Estimated by a model fitted to DFT

{"compound": "L12 HfIr3(100) on AlB2-type ThNi2(10-11)", "method": "estimated r2SCAN+rVV10", "separation work [J m⁻²]": 4.77}
{"compound": "cubic LaS(100) on defect chalcopyrite ZnAl2Te4(100)", "method": "estimated r2SCAN+rVV10", "remark": "this method failed a lab check: work of separation", "separation work [J m⁻²]": 0.76}
{"compound": "Ca(111)/NaCl(110) (rock salt type) stack", "method": "estimated r2SCAN+rVV10", "remark": "this method failed a lab check: a work of adhesion's change between two substrates", "ideal work of separation (W_sep) [J m⁻²]": 0.51}
{"compound": "I4/mmm WSi2(101) on Pmn21 Cu2CdSiSe4(110)", "method": "estimated r2SCAN+rVV10", "remark": "this method failed a lab check: work of separation", "separation work [J m⁻²]": 0.95}